Estimates, from a fitted model

# ML-estimated bandgap [eV]; ML-estimated room-temperature thermal conductivity [W/(m K)]
H$_3$V$_5$O$_{14}$ (space group P31m) = 2.24 2.6
BaMg2N2 = 2.32 4.4
Na$_5$Bi$_2$P$_3$O$_{13}$ = 3.87 1.4
Na$_3$Ge$_7$Ga$_3$S$_{20}$ = 3.21 1.4
Re$_{0.95}$Ru$_{0.05}$O$_2$ = 0.67 13
Cs$_2$PbSe$_3$ (space group Cmc2$_1$) = 1.32 0.49
TlIn(IO$_3$)$_4$ = 3.98 1.1
ScNiO$_3$ = 0.68 6.0
Sr0.98Cd0.02Se = 3.91 5.5
KNdSiS$_4$ = 3.51 1.2
SrSn$_2$Te$_5$ = 0.55 0.55
HoBeAsO = 1.96 5.9
RbP$_3$Au = 1.53 1.6
Rb2SnI5Cl = 1.49 0.40
LiCrSe$_2$ = 0.94 1.7
Rb2LiNbSe4 = 2.40 0.8
Ag$_2$In$_4$Te$_7$ = 0.84 1.2
VCuS$_2$ = 0.73 1.7
TbAs0.25P0.75O3 = 4.19 2.4
Sr$_2$V$_4$(TeO$_6$)$_3$ = 2.53 1.4
KYGeSe4 = 2.24 1.1
Cs$_2$Cd$_5$As$_4$ = 0.63 1.0
Sr$_{0.88}$Gd$_{0.12}$TiO$_3$ = 3.33 4.9
EuAg$_2$SnSe$_4$ = 1.53 0.53
Cu$_2$Zn$_{0.16}$Cd$_{0.84}$SnS$_4$ = 1.39 3.1
KLi₄SmAs₁.₉₄P₀.₀₆O₉ = 5.40 1.7
Hf$_{0.46}$Ti$_{0.54}$Se$_2$ = 0.28 2.8
Al$_6$Se$_7$ = 2.45 5.4
SrMn0.86Sb0.14O3 = 2.09 2.3
HgHBr (space group P4/nmm) = 3.66 0.79
YCu$_{2.1}$Ag$_{0.9}$Se$_3$ = 1.02 0.75
InP0.95Bi0.05 = 1.13 16